{"compound": "orthorhombic Er5Ni2In4", "space_group": "Pbam, orthorhombic", "method": "ML-r²SCAN", "bulk modulus K [GPa]": 75}
{"compound": "orthorhombic LiGaB2O5", "space_group": "Ima2, orthorhombic", "method": "ML-r2SCAN+rVV10", "bulk modulus K [GPa]": 115}